- Sr$_2$AlSbO$_5$ (space group Pbcm, #57): ML-r2SCAN hole mass 3 m_e